ML-r²SCAN predicts that ScZnRbF$_{6}$ [Imma] (remark: without LO-TO splitting) has a highest-frequency Γ mode without LO–TO splitting of 588 1/cm.

ML-r²SCAN gives a GaSi electrode on a-HfO$_{2}$ (remark: a learned potential made the glass; this method failed a lab check) a gate electrode EWF of 3.8 eV.

ML-GGA-PBEsol gives the (10-13) surface of MgC2 [P6/mmm] a WF of 3.6 eV.

ML-r2SCAN+rVV10 predicts that 1L PdS$_{2}$/graphite has a work of adhesion W$_{adh}$ for rigid separation of 0.3 J m-2.